Estimated by a model fitted to DFT

When HoTl (100)/Al (110) is calculated with ML-predicted r2SCAN+rVV10, the work of separation is 2.5 J/m².